Q: What does ML-r2SCAN+rVV10 give for the nickel germanide (111)–iridium (001) interface (remark: this method failed a lab check)?
A: The interfacial cleavage energy is 4.12 J/m^2.

Task: estimate the ML-r2SCAN result for amorphous silicon lanthanum aluminum oxynitride (La/(Si+La+Al) = 0.22, Al/(Si+La+Al) = 0.17, N/(N+O) = 0.27) (remark: a learned potential made the glass).
Answer: ΔE_form -2.59 eV per atom

Q: What does ML-r2SCAN give for the (10-1) facet of MnNi3Ge2 [P2_1/m]?
A: The vacuum work function is 4.58 eV.

Task: estimate the ML-r2SCAN result for TiMoFe4BeMn [I41md].
Answer: ΔEf 0.02 eV per atom